Machine-learning estimates, not calculations

Task: estimate the surrogate r2SCAN result for F atom at an interstitial site, q = +1 in zinc-blende ZnSe.
Answer: migration barrier 1.11 eV

Task: estimate the ML-estimated r2SCAN result for Pd in interstitial configuration in the 0 charge state in zinc-blende GaAs.
Answer: migration enthalpy 0.3 eV

Q: What does ML-estimated HSE06 give for Ta on Si's site next to interstitial C in 4H-SiC in P63mc?
A: The binding energy in the neutral charge state is 1.96 eV.

Q: What does ML-HSE06 give for interstitial Fe next to interstitial H in monoclinic HfO2 in P21/c?
A: The binding energy (positive if they attract) (Fe_i(+1) + H_i(+1) → Fe_i–H_i(+2)) is -0.13 eV.

Q: What does surrogate HSE06 give for Na(i) in charge state +1 in LiTaO3 in R3c (rhombohedral)?
A: The migration barrier is 1.73 eV.

Q: What does ML-predicted HSE06 give for Ga occupying one O site in the first coordination shell of Ni at a site normally held by La in hexagonal La2O3 (remark: shallow levels aren't counted)?
A: The energy of the +2/0 transition above the valence band top is 2.95 eV.

Task: estimate the ML-estimated HSE06 result for the nearest-neighbour configuration of B substituting for Si and S substituting for N in Si2N2O in Cmc21.
Answer: complex binding energy, B_Si(0) + S_N(+1) → B_Si–S_N(+1) 1.04 eV

Task: estimate the ML-HSE06 result for a substitutional aluminum impurity next to a substitutional vanadium impurity in alpha-germanium.
Answer: binding energy (positive if they attract) (Fermi level at the valence band's top) 0.47 eV